Machine-learning estimates, not calculations

Hf5Ge3(10-10) [P6_3/mcm]/Bi(01-12) [R-3m] interface
functional: surrogate r²SCAN+rVV10
work of separation: 2.28 J m-2

P-3m1 La2O2Se(01-11) on P-1 HfZrO4(101) [baddeleyite (-101)]
functional: surrogate r²SCAN+rVV10
work of separation: 1.47 J m-2

ZrTe(10-10) [P-6m2]/CaAg(111) [Cmcm] interface
functional: surrogate r²SCAN+rVV10
work of separation: 1.12 J m-2

HoTe(100) [Fm-3m]/LaSeF(10-12) [P6_3/mmc] interface
functional: surrogate r²SCAN+rVV10
remark: this method failed a lab check: work of separation
work of separation: 1.01 J m-2

Nb4AlC3(0001) [P6_3/mmc]/LuRh2(111) [Fd-3m] interface
functional: surrogate r²SCAN+rVV10
work of separation: 5.29 J m-2

Pnma Co2Si(100) on P63/m Nb3Te4(10-10)
functional: surrogate r²SCAN+rVV10
work of separation: 2.43 J m-2

CoAl(110) [Pm-3m]/WN(0001) [P-6m2] interface
functional: surrogate r²SCAN+rVV10
work of separation: 5.47 J m-2

Cc Cu2SiSe3(010) on Pnma NdGaO3(001)
functional: surrogate r²SCAN+rVV10
work of separation: 1.42 J m-2